Machine-learning estimates, not calculations

compound & theory & remark & work of separation [J/m²] \\
\hline
Cmcm ZrGe2(010) on P42/mnm TaO2(110) & ML-predicted r2SCAN+rVV10 & - & 1.91 \\
tetragonal TaRu(110) grown on tetragonal TaO2(110) & ML-predicted r2SCAN+rVV10 & - & 2.81 \\
tetragonal In(110) grown on orthorhombic Ge2ON2(100) & ML-predicted r2SCAN+rVV10 & this method failed a lab check: work of separation & 2.14 \\
hexagonal Ru(10-11) grown on cubic ZrO2(111) & ML-predicted r2SCAN+rVV10 & this method failed a lab check: work of separation & 1.53 \\